Machine-learning estimates, not calculations

surrogate HSE06 run on c-BAs, first-neighbour pair formed by P on the As sublattice and a single C atom replacing As finished: energy lowering upon pairing, C_As(-1) + P_As(0) → C_As–P_As(-1) = 0.02 eV
ML-estimated HSE06 run on baddeleyite (ZrO2), first-neighbour pair formed by Ge at a site normally held by Zr and the P_Zr substitutional defect finished: energy gain upon Ge_Zr(-2) + P_Zr(-3) → Ge_Zr–P_Zr(-5) = -0.34 eV
ML-HSE06 run on diamond cubic Si, Be on Si's site next to Ge on Si's site finished: binding energy of the neutral pair = -0.01 eV
ML-HSE06 run on β-Ga2O3, hafnium atom occupying a gallium site beside substitutional barium on the gallium sublattice finished: fixed-charge binding energy (q = +1) = 0.25 eV
estimated HSE06 run on zinc-blende GaAs, P on Ga's site next to interstitial C finished: pair binding energy at total charge 0 = 1.66 eV
estimated HSE06 run on zinc-blende ZnTe, Ag_Zn-Al_Zn pair finished: binding energy for E_F pinned at the valence band's top = 0.14 eV
estimated HSE06 run on monoclinic HfO2 (P21/c), nearest-neighbour configuration of a single Al atom replacing Hf and N at an interstitial site finished: Fermi-level-dependent binding energy at the host's own trapped hole's level = 2.31 eV
ML-estimated HSE06 run on bulk 2H-MoS2, single In atom replacing Mo directly beside the P_S substitutional defect finished: binding energy (attraction positive) for In_Mo(-1) + P_S(-1) → In_Mo–P_S(-2) = -0.38 eV
ML-predicted HSE06 run on alpha-Al2O3, substitutional I on the O site in the first coordination shell of the Si_Al substitutional defect finished: binding energy with the Fermi level at mid-gap = -0.2 eV
surrogate HSE06 run on wurtzite AlN (P63mc), P_N-Y_Al pair finished: charge-neutral pair binding energy = -0.26 eV
estimated HSE06 run on rutile (TiO2), nearest-neighbour pair of a single Al atom replacing Ti and Ta at a site normally held by Ti finished: binding energy (positive if they attract) (Al_Ti(+1) + Ta_Ti(+1) → Al_Ti–Ta_Ti(+2)) = 0.03 eV
ML-HSE06 run on α-quartz SiO2, F on the O sublattice directly beside N at an interstitial site finished: binding energy (positive if they attract) (F_O(+1) + N_i(+1) → F_O–N_i(+2)) = -0.92 eV
surrogate HSE06 run on bixbyite In2O3, complex of Zn on the In sublattice and Se occupying one O site at nearest-neighbour separation finished: binding energy (positive if they attract) (Se_O(+2) + Zn_In(-1) → Se_O–Zn_In(+1)) = 1.79 eV
ML-estimated HSE06 run on CuAu-type InGaAs2, La occupying one In site next to W on the Ga sublattice, an ordered alloy finished: complex binding energy, La_In(0) + W_Ga(+2) → La_In–W_Ga(+2) = 0.02 eV
ML-HSE06 run on germanium, complex of a Hf atom occupying a Ge site and the Ge vacancy finished: charge-neutral pair binding energy = 1.23 eV
ML-predicted HSE06 run on wurtzite GaN, interstitial F atom and C substituting for Ga side by side finished: energy gain upon C_Ga(+1) + F_i(0) → C_Ga–F_i(+1) = 1.74 eV
ML-predicted HSE06 run on beta-Si3N4, complex of C occupying one Si site and a single C atom replacing N at nearest-neighbour separation finished: binding energy (positive if they attract) (C_N(+1) + C_Si(+1) → C_N–C_Si(+2)) = 2.22 eV
surrogate HSE06 run on C (Fd-3m), nearest-neighbor pair of interstitial Cl and substitutional As on the C sublattice finished: fixed-charge binding energy for As_C(0) + Cl_i(-1) → As_C–Cl_i(-1) = 1.72 eV
estimated HSE06 run on sinoite (Si2N2O), single N atom replacing O immediately neighbouring the Si vacancy finished: binding energy (positive if they attract) (N_O(-1) + v_Si(0) → N_O–v_Si(-1)) = 1.84 eV
estimated HSE06 run on zinc-blende InP (F-43m), N on P's site next to a vacancy of In finished: energy lowering upon pairing, N_P(0) + v_In(0) → N_P–v_In(0) = 0.16 eV
ML-HSE06 run on rhombohedral LaAlO3 (R-3c), N on O's site next to S on O's site finished: binding energy associated with N_O(+3) + S_O(+4) → N_O–S_O(+7) = 0.03 eV
ML-estimated HSE06 run on 4H-SiC, S_C-Li_i complex finished: neutral complex dissociation energy = 1.13 eV
ML-estimated HSE06 run on Hf0.5Zr0.5O2 in hafnia's polar orthorhombic form, with Hf and Zr in alternate (001) planes, Hf_Zr-V_Hf complex finished: binding energy (positive if they attract) (Hf_Zr(0) + v_Hf(-4) → Hf_Zr–v_Hf(-4)) = 0.19 eV
surrogate HSE06 run on zinc-blende GaSb, O_Sb-O_Sb complex finished: binding energy (positive if they attract) (O_Sb(0) + O_Sb(0) → O_Sb–O_Sb(0)) = 1.02 eV